Output of a DFT surrogate for possibly hypothetical materials:

ML-r²SCAN+U gives Eu3Fe3(PO4)4 (P21/c) an electron effective mass of 5.3 electron masses.
ML-r²SCAN, without spin-orbit coupling, over all directions gives InScAl2O6 (C2/c) an electron effective mass of 0.44 electron masses.
ML-HSE06 with spin-orbit coupling where it matters, over all directions gives FeGa2S5 (Pmn21) an electron effective mass of 3.3 electron masses.
ML-r²SCAN+rVV10 predicts that RbCu2TaSe4 (Ama2) has an electron effective mass of 1.90 electron masses.
ML-r²SCAN+rVV10 predicts that Ba5Sb10Se8S12 (Cc) has an electron effective mass of 0.69 electron masses.
ML-DFT-r2SCAN predicts that In4S4Si3 (Imm2) has an electron effective mass of 0.37 electron masses.
ML-r²SCAN+rVV10 predicts that Al3ScC3 (C2/m) has an electron effective mass of 0.50 electron masses.
ML-r²SCAN+rVV10 predicts that Ba6Te3SeS2 (C2/m) has an electron effective mass of 0.42 electron masses.
ML-DFT-r2SCAN gives Na3Li3Tl2N8O24 (P3221) an electron effective mass of 6.5 electron masses.
ML-r²SCAN+rVV10 gives C13H12As4O2 (P1) an electron effective mass of 3.6 electron masses.
ML-r²SCAN+U predicts that VP2O6 (C2/c) has an electron effective mass of 0.60 electron masses.
ML-r²SCAN+rVV10 predicts that K5NaBr6 (C2/m) has an electron effective mass of 0.37 electron masses.
ML-DFT-r2SCAN gives K2AsO5 (C2) an electron effective mass of 14.2 electron masses.
ML-DFT-r2SCAN gives Nd3C2S8I (C2/c) an electron effective mass of 1.49 electron masses.
ML-DFT-r2SCAN predicts that YGaBiRhO6 (Imma) has an electron effective mass of 0.88 electron masses.
ML-DFT-r2SCAN predicts that Ac4TaSb6ClO23 (C2221) has an electron effective mass of 0.44 electron masses.